Approximate values: calculated results with some random noise added.

The approximate HSE06 result for the E_bind for neutral pair from neutral constituents (positive if bound) of the Ga_Si-O_C complex in 4H-carborundum (#186) is about 3.13 eV.
Going by approximate HSE06, the E_bind for neutral pair from neutral constituents (positive if bound) for the Si_N-Ti_Si complex in beta-trisilicon tetranitride (#176) should be 1.43 eV.
Using approximate HSE06, we find that the E_bind for neutral pair from neutral constituents (positive if bound) for the Al_Zr-La_Zr complex in baddeleyite (zirconium(IV) oxide) (remark: the host may rearrange around Al_Zr–La_Zr(0)) is 2.61 eV.
Modelling the F_O-Sn_In complex in bixbyite diindium trioxide (#206) with approximate HSE06, one finds that the E_bind for neutral pair from neutral constituents (positive if bound) is -0.86 eV.
Density functional theory with approximate HSE06 puts the E_bind for neutral pair from neutral constituents (positive if bound) for Ga on Hf's site next to Sc on Hf's site in HfZrO4 (Pc, an ordered alloy) (remark: the host may rearrange around Ga_Hf–Sc_Hf(0)) at about 0.56 eV.
For the C_O-Si_Hf complex in monoclinic hafnium(IV) oxide (#14), the E_bind for neutral pair from neutral constituents (positive if bound) expected from approximate HSE06 is about 2.32 eV.
We consider the Ga_Si-Li_i complex in quartz (silicon(IV) oxide) (#154) (remark: Ga_Si–Li_i can rearrange into a lower defect), for which the approximate HSE06 E_bind for neutral pair from neutral constituents (positive if bound) is about 7.89 eV.
Turning to the Nb_W-v_S complex in tungstenite (tungsten(IV) sulfide) (#194), the approximate HSE06 E_bind for neutral pair from neutral constituents (positive if bound) amounts to 0.4 eV.
